Within ML-DFT-r2SCAN, TlBi24Ga7O48 (Cm) is found to have a pressure coefficient of the band gap dE_g/dP of -2 meV/GPa.